Task: estimate the ML-r²SCAN+rVV10 with HSE06 band edges result for a film of SrCaSn(100) on Si$_2$N$_2$O(110).
Answer: valence offset (film less substrate) 3.57 eV